Neither calculated nor measured, every value below is a machine-learned model's estimate of what the named method would find. Some random noise has been added.

Based on surrogate r²SCAN, the interfacial dopant segregation energy for the S-on-Ge substitution in the interfacial region of Ta (bcc)/Ge(110) (remark: an idealized interface) is estimated at about -3.2 eV.
The surrogate r²SCAN segregation energy (final minus initial energy as the dopant leaves the semiconductor interior for the best interface site) for the Ag interstitial at the Rh (fcc)/Si(001) interface (remark: an idealized interface) is -2.1 eV.
Property: interface segregation energy (lowest-energy interface site minus semiconductor bulk site); system: a single C interstitial at the buried interface of Zr5Ge3 (Mn5Si3 type)-covered SiGe(001) (remark: an idealized interface); surrogate r²SCAN value: -2.06 eV.
In the case of substitutional As on the Si site at the plane of contact between V3Pd (relaxed from COD 1523039) and Si(110) (remark: an idealized interface), the dopant segregation energy from surrogate r²SCAN is -0.7 eV.
When an interstitial Na atom sitting between the HfGa3 film and the Si(110) surface (remark: an idealized interface) is treated with surrogate r²SCAN, the segregation energy (dopant energy at the best interface site minus that inside the semiconductor) is -2.05 eV.
Our surrogate r²SCAN estimate of the best-site segregation energy for P on the Si sublattice where Ti3Cu4 (relaxed from COD 1525233) meets SiGe(001) (remark: an idealized interface) is -1.4 eV.
Based on surrogate r²SCAN, the interfacial dopant segregation energy for the Al_i defect at the interface of CrGe on Si(111) (remark: an idealized interface) is estimated at -1.9 eV.
Method: surrogate r²SCAN; property: minimum segregation energy (interface minus semiconductor interior, at the most favourable site); structure: Sn at a site normally held by Si in the interfacial region of W (bcc)/SiGe(110) (remark: an idealized interface); value: 0.0 eV.
